Estimates for ideal, clean interfaces

R-3m RbLaO2(0001) on P41212 TeO2(110) by surrogate r2SCAN+rVV10 → W_sep 0.98 J m⁻²
VNi₃ (001)/MoSe₂ (0001) by surrogate r2SCAN+rVV10 (remark: this method failed a lab check: work of separation) → W_sep 1.45 J m⁻²
Mo₃Ge (100)/Ta₄N₅ (001) by surrogate r2SCAN+rVV10 → W_sep 3.37 J m⁻²
TiH₂ (101)/TiO₂ (101) [I4₁/amd] by surrogate r2SCAN+rVV10 (remark: this method failed a lab check: work of separation) → W_sep 1.17 J m⁻²